Surrogate-model predictions

{"compound": "RhSi(100)/SiO₂(100) [I4̄2d]", "method": "ML-r2SCAN+rVV10", "remark": "this method failed a lab check: work of separation", "work of interfacial separation [J m-2]": 1.98}
{"compound": "P6/mmm YGa2(10-11) on R-3m Sb2Te3(0001)", "method": "ML-r2SCAN+rVV10", "remark": "this method failed a lab check: work of separation", "work of interfacial separation [J m-2]": 0.76}